Machine-learning estimates, not calculations

Pm-3m YAg(110) on P63/mmc Co(0001) | estimated r2SCAN+rVV10 | interfacial work of separation: 3.1 J m-2
I41/amd Sn(100) on P6/mmm NbB2(10-11) | estimated r2SCAN+rVV10 | interfacial work of separation: 1.5 J m-2
Nb6C5(110) covered by CoSn(10-10) | estimated r2SCAN+rVV10 | interfacial work of separation: 3.5 J m-2
P4/nmm NdOBr(001) on P4/nmm ThOTe(001) | estimated r2SCAN+rVV10 | interfacial work of separation: 0.4 J m-2
Ce(001)/lithium metasilicate-type Li2SiO3(100) interface | estimated r2SCAN+rVV10 (remark: this method failed a lab check: a work of adhesion's change between two substrates) | interfacial work of separation: 0.9 J m-2
MgCN2(11-20) covered by hexagonal Co(10-11) | estimated r2SCAN+rVV10 (remark: this method failed a lab check: work of separation) | interfacial work of separation: 1 J m-2
RbErO2(0001) covered by TaN(11-20) [P-6m2] | estimated r2SCAN+rVV10 (remark: this method failed a lab check: work of separation) | interfacial work of separation: 0.4 J m-2
K2PdCl4(201) covered by TaC(100) | estimated r2SCAN+rVV10 (remark: this method failed a lab check: work of separation) | interfacial work of separation: 0.5 J m-2
Cr2AlC(0001) covered by CuTe(001) | estimated r2SCAN+rVV10 | interfacial work of separation: 2.2 J m-2
Pna21 MgSiN2(100) on P42/mnm SnO2(100) | estimated r2SCAN+rVV10 | interfacial work of separation: 2.7 J m-2
RuSb2(110) covered by LaNi2(111) | estimated r2SCAN+rVV10 (remark: this method failed a lab check: work of separation) | interfacial work of separation: 2.3 J m-2
LaMg2(111) covered by Cr3C2(001) | estimated r2SCAN+rVV10 | interfacial work of separation: 3 J m-2
NbSi2(0001) covered by CoPt(001) | estimated r2SCAN+rVV10 | interfacial work of separation: 4.6 J m-2
P4/mbm Nb3B2(110) on Cmcm InVO4(010) | estimated r2SCAN+rVV10 (remark: this method failed a lab check: work of separation) | interfacial work of separation: 3 J m-2
DyCl3(001) covered by MgO2H2(0001) | estimated r2SCAN+rVV10 | interfacial work of separation: 0.2 J m-2
V6C5(0001) covered by V2GaC(0001) | estimated r2SCAN+rVV10 | interfacial work of separation: 6.8 J m-2